Rough figures, taken from calculations and perturbed at random.

This section concerns Cu_i migration in β-gallium oxide (1+ charge state), whose Em in the (2 0 -1) plane (upper bound) in approximate r²SCAN is about 1.50 eV.
We consider B in place of Ga or In at the interface of In0.25Ga0.75N on GaN(0001) (2.85×10¹⁴ per cm²), for which the approximate HSE06 dopant energy in bulk In0.25Ga0.75N relative to bulk GaN is -0.6 eV.
The table lists the approximate HSE06+SOC Ec(GaSb) - Ec(Hg0.375Zn0.0625Cd0.5625Se) for the Hg0.375Zn0.0625Cd0.5625Se/GaSb interface, strained to GaSb (110) (remark: this method failed a lab check: barrier for electrons) as 1.01 eV.
For the vacancy–O complex (v_In–O_P) in zinc-blende indium phosphide (F-43m, No. 216) (remark: O_P–v_In(+2) can rearrange into a lower defect; O_P–v_In can rearrange into a lower defect; the host may rearrange around O_P–v_In(+2)), the metastable (2+/+) CTL above the VBM expected from approximate HSE06 is 0.27 eV.
The approximate r²SCAN data give the binding energy Eb for Ti_Hf[-] + H_i[-] → (Ti_Hf–H_i)[2-] (energy cost of separating the pair) for the H–Ti complex (H_i–Ti_Hf) in ferroelectric orthorhombic hafnium oxide as about 0.43 eV.
For a system consisting of diffusion of O-site N via O vacancies in α-quartz silica (1+ charge state) (remark: r2SCAN's barrier changed by -0.33 eV from the smaller supercell to the larger, so it may not be converged in the cell's size; In r2SCAN a form with the empty site further from the guest, or the host further rearranged, lies up to 1.1 eV below the lowest compact form; The r2SCAN search in 72 sites also met a path whose top is at only about 3.4 eV), the approximate HSE06 maximum saddle-point energy of jumps in which the solute moves is about 4.68 eV.
Note on the Sn(101)/monolayer HfSe2 junction: unrelaxed W_sep with approximate r2SCAN+rVV10 is about 0.16 J/m².
For the NiAl(110)/monolayer GeSe junction (remark: the sheet didn't stay whole), we find the approximate r2SCAN+rVV10 unrelaxed W_sep to be about 1.97 J/m².
Within approximate dielectric-dependent hybrid+SOC, the Ev(La0.5Bi0.5Ga0.5In0.5O3) - Ev(Sr0.5Pb0.5SnO3) for La0.5Bi0.5Ga0.5In0.5O3/Sr0.5Pb0.5SnO3 on K0.5Na0.5NbO3(001) comes to 0.5 eV.
According to approximate r2SCAN+rVV10, the ideal work of separation for a film of orthorhombic Sc2Se3(001) on orthorhombic YF3(010) equals about 0.7 J/m².
Density functional theory with approximate r²SCAN puts the maximum saddle-point energy of jumps in which the solute moves for C migration by the vacancy mechanism in ZrN (Fm-3m, rock-salt, on N's site, paired with a vacancy of N) at about 5.0 eV.
For the MoSi2(110)/monolayer h-BN junction, approximate r2SCAN+rVV10 gives the unrelaxed W_sep as 0.44 J/m².
Estimated Ev(GdInO3) - Ev(InI) for a hexagonal GdInO3(10-10)/orthorhombic InI(001) junction (remark: 4f levels left out) (approximate r2SCAN+rVV10 with HSE06 band edges): -3.33 eV.
We report the approximate r2SCAN+rVV10 ideal work of separation for a film of half-Heusler TaRuSb(110) on cubic BP(110) as 2.4 J/m².
Q: What is the approximate r²SCAN segregation energy E_seg from the Al0.5Ga0.5As interior for the chlorine interstitial at the interface between Al0.5Ga0.5As and the GaAs(001) substrate (1.56×10¹⁴ per cm²)? A: -0.08 eV.
Evaluating the metastable (-/2-) CTL above the VBM for an Al vacancy defect (v_Al) in rhombohedral perovskite lanthanum aluminate with approximate HSE06 gives 1.7 eV.
Note on Bi on Si's site next to Ga on Si's site in diamond cubic Si (Fd-3m): binding energy Eb for Fermi energy at mid-gap (energy cost of separating the pair) with approximate HSE06 is about 1.00 eV.
The approximate HSE06 prediction for the ΔE (interface interstitial minus main interface site) of the chlorine interstitial at the interface between In0.25Ga0.75As and the GaAs(001) substrate (1.56×10¹⁴ per cm²) is about 0.0 eV.
